Estimated by a model fitted to DFT

ML-HSE predicts that a Sn atom occupying a Hf lattice site paired with a N atom occupying an O lattice site in monoclinic hafnium dioxide (remark: shallow levels aren't counted) has a transition level below conduction band (+5/+4) of 5.12 eV.